Estimates from a network trained on simulations for possibly hypothetical materials (not calculations)

Q: What does ML-r2SCAN+rVV10 give for monoclinic C12H12N2S2 (#8)?
A: The me* is 3.7 m0.

Task: estimate the ML-r2SCAN+U+rVV10 result for monoclinic CsMgVF6 (#5).
Answer: me* 47 m0

Task: estimate the ML-r2SCAN+rVV10 result for cubic Ca3PBr3 (#221).
Answer: me* 0.51 m0

Task: estimate the ML-r2SCAN result for triclinic BaSiH6 (#2).
Answer: me* 0.53 m0

Q: What does ML-r2SCAN+rVV10 give for tetragonal Ba3CeO7 (#87)?
A: The me* is 26.8 m0.

Task: estimate the ML-HSE06 with spin-orbit coupling where it matters, over all directions result for monoclinic HfMgSiO5 (#11) (carriers: electrons).
Answer: me* 1.16 m0

Q: What does ML-r2SCAN give for orthorhombic lithium zinc phosphide (#62)?
A: The me* is 0.39 m0.

Task: estimate the ML-r2SCAN+U result for Cs2PuO2Cl4 (P-1).
Answer: me* 26.2 m0

Task: estimate the ML-r2SCAN result for triclinic HfScAg3Sb2Te6S2 (#2).
Answer: me* 0.41 m0

Q: What does ML-r2SCAN give for ScIn24Al7N32 (P1)?
A: The me* is 0.149 m0.

Task: estimate the ML-r2SCAN result for trigonal Ba3Sb2WO9 (#165).
Answer: me* 1.45 m0

Q: What does ML-r2SCAN+rVV10 give for monoclinic K2CeYS4 (#15)?
A: The me* is 1.11 m0.

Task: estimate the ML-r2SCAN+rVV10 result for orthorhombic BaLaCuTeSe2 (#63).
Answer: me* 0.70 m0

Task: estimate the ML-r2SCAN+rVV10 result for orthorhombic K4Hf2(O2)F10 (#58).
Answer: me* 18.3 m0

Q: What does ML-r2SCAN+rVV10 give for tetragonal In2SiTe (#122)?
A: The me* is 0.069 m0.

Task: estimate the ML-r2SCAN+U result for tetragonal KCa2Cr2F11 (#139).
Answer: me* 4.0 m0

Task: estimate the ML-r2SCAN result for monoclinic Ac3LaY2Ta6O24 (#14).
Answer: me* 1.68 m0

Task: estimate the ML-r2SCAN+rVV10 result for orthorhombic InGa3Se5 (#24).
Answer: me* 0.46 m0

Task: estimate the ML-r2SCAN+rVV10 result for trigonal K2GdYTe4 (#164).
Answer: me* 0.63 m0

Task: estimate the ML-r2SCAN result for TlSrInO4 (P21/m).
Answer: me* 0.30 m0

Task: estimate the ML-r2SCAN+rVV10 result for monoclinic Ag2Ge3Te4 (#12).
Answer: me* 0.188 m0

Q: What does ML-r2SCAN+rVV10 give for rhombohedral Be4Zn4P2H5I5 (#146)?
A: The me* is 0.56 m0.

Q: What does ML-r2SCAN+U give for rhombohedral TeSb3(AsO4)6 (#146)?
A: The me* is 0.77 m0.

Q: What does ML-r2SCAN+rVV10 give for tetragonal Tl2OCl4 (#139)?
A: The me* is 0.39 m0.

Q: What does ML-r2SCAN+U+rVV10 give for triclinic (CrO)2(C2O4)(OH)2·2H2O (#2)?
A: The me* is 6.0 m0.

Q: What does ML-r2SCAN+rVV10 give for monoclinic K6SbO5Br (#5)?
A: The me* is 0.51 m0.

Task: estimate the ML-r2SCAN+rVV10 result for tetragonal CuAl5Se8 (#111).
Answer: me* 0.34 m0

Q: What does ML-r2SCAN+rVV10 give for monoclinic CsAgCu2Te2 (#4)?
A: The me* is 0.31 m0.

Task: estimate the ML-r2SCAN+rVV10 result for Ge3H40C9Br4N4 (Cc).
Answer: me* 1.18 m0

Q: What does ML-HSE06 with spin-orbit coupling where it matters, over all directions give for rhombohedral Li4YZnP3 (#160)?
A: The me* is 0.43 m0.

Q: What does ML-r2SCAN+rVV10 give for monoclinic K2NaInTe4 (#10)?
A: The me* is 0.35 m0.

Task: estimate the ML-r2SCAN+rVV10 result for monoclinic Cs2Y2NpTe6 (#12).
Answer: me* 5.1 m0